Properties predicted by machine learning for materials that may not exist (not calculations).

Task: estimate the ML-r2SCAN+rVV10 with HSE06 band edges result for tetragonal CuInS2 (110) on rock-salt CdO (100).
Answer: VBO (CuInS2 − CdO) 1.13 eV

Task: estimate the ML-r2SCAN+rVV10 with HSE06 band edges result for hexagonal Si3N4 (10-10) on cubic HfPdSn (110).
Answer: VBO (Si3N4 − HfPdSn) -2.14 eV

Task: estimate the ML-r2SCAN+rVV10 with HSE06 band edges result for cubic RbH (100) on monoclinic PbTi3O7 (100).
Answer: VBO (RbH − PbTi3O7) 0.79 eV

Q: What does ML-r2SCAN+rVV10 with HSE06 band edges give for wurtzite-stannite Cu2ZnSiS4 (010) on rhombohedral KNdTe2 (10-14) (remark: 4f levels left out)?
A: The VBO (Cu2ZnSiS4 − KNdTe2) is -0.73 eV.

Q: What does ML-r2SCAN+rVV10 with HSE06 band edges give for hexagonal LaSeF (10-10) on tetragonal Y2Ge2O7 (001)?
A: The VBO (LaSeF − Y2Ge2O7) is 2.61 eV.

Q: What does ML-r2SCAN+rVV10 with HSE06 band edges give for Pmc21 ScAlN2(010) [wurtzite (10-10)] on C2/c GdNbO4(010) (remark: 4f levels left out)?
A: The VBO (ScAlN2 − GdNbO4) is 2.73 eV.

Task: estimate the ML-r2SCAN+rVV10 with HSE06 band edges result for P-1 Fe3Al2Si3(001) on P63mc CdSe(0001)A.
Answer: VBO (Fe3Al2Si3 − CdSe) 1.27 eV

Task: estimate the ML-r2SCAN+rVV10 with HSE06 band edges result for orthorhombic Sr2PdO3 (001) on tetragonal Bi2O2Se (103).
Answer: VBO (Sr2PdO3 − Bi2O2Se) -0.07 eV

Q: What does ML-r2SCAN+rVV10 with HSE06 band edges give for Pnma SrCO3(001) on Pm-3m SrTiO3(110)?
A: The VBO (SrCO3 − SrTiO3) is -0.58 eV.

Q: What does ML-r2SCAN+rVV10 with HSE06 band edges give for orthorhombic AlGaN2 (100) [wurtzite (11-20)] on tetragonal SrGeO3 (110), fit 4?
A: The VBO (AlGaN2 − SrGeO3) is 1.59 eV.

Q: What does ML-r2SCAN+rVV10 with HSE06 band edges give for F-43m AlAs(110) on Pm-3m CsAu(110)?
A: The VBO (AlAs − CsAu) is -0.19 eV.

Q: What does ML-r2SCAN+rVV10 with HSE06 band edges give for zinc-blende ZnTe (110) on tetragonal BaTiO3 (210)?
A: The VBO (ZnTe − BaTiO3) is 2.36 eV.